According to ML-r2SCAN, Sr₅In₂Ni₄Au₃ (Fm-3m, cubic) has a stiffness coefficient c44 of 22.6 GPa.
At the ML-r2SCAN+rVV10 level, NdSBr (P2₁/c, monoclinic) shows a vibrational Helmholtz free energy at 100 K of 21.7 meV atom⁻¹.